crystal  space group  system  theory  remark  result
Ag1 Au1 Ga1 Mg2 Y4 Zn2  #166  -  ML-r2SCAN  -  ρ(300 K) 57 μΩ cm
orthorhombic Ba3P4(110)/cubic AlAs(100) junction, coincidence cell 2  -  -  ML-r2SCAN+rVV10 with HSE06 band edges  -  band offset VBM(film) − VBM(substrate) 0.4 eV
K1 O6 Ta1 Te1  #163  300 K  ML-r2SCAN  -  lattice contribution to thermal conductivity in the isotopically pure limit 4 W/(m K)
In0.9375Ga0.0625As–In0.6875Ga0.3125As0.1875P0.8125 heterointerface grown on InP(001)  -  -  ML-HSE06+SOC  this method failed a lab check  band offset CBM(second layer) − CBM(first layer) 0.5 eV
thallium aluminum antimonide (TlAlSb2)  #160  300 K  ML-r2SCAN+rVV10  -  lattice contribution to thermal conductivity in the isotopically pure limit 5 W/(m K)
glassy Ta18.2Si13.2O61.7N6.9  -  -  an ML model of a learned potential  -  mass density 5.1 g cm⁻³
magnesium aluminum oxide (MgAl2O4)  #11  magnesium vacancy, at the defect's most favorable μ limit  ML-r2SCAN with HSE06 band edges  further charges may be stable  formation energy with the Fermi level at midgap -0.5 eV
orthorhombic MoGe2(001) with a cubic TiN(100) overlayer  -  -  ML-r2SCAN+rVV10  this method failed a lab check  work per unit area to separate the interface into two free surfaces 2.0 J/m2